Machine-learning estimates, not calculations

With ML-predicted r2SCAN+rVV10, we obtain for Pnnm CuSe2(001) on Fm-3m ZrN(100) a work per unit area to separate the interface into two free surfaces of 1.98 J/m2.
Calculations on the B2 ErMg(100)/hexagonal AuSn(0001) interface with ML-predicted r2SCAN+rVV10 yield a work per unit area to separate the interface into two free surfaces of 3.37 J/m2.